| Formula | Space group | System | Functional | Remark | E(+/0) - E_VBM [eV] |
|---|---|---|---|---|---|
| NbGaO₄ | C2/m | V_Ga defect | ML-r2SCAN with HSE06 band edges | further charges may be stable | 1.72 |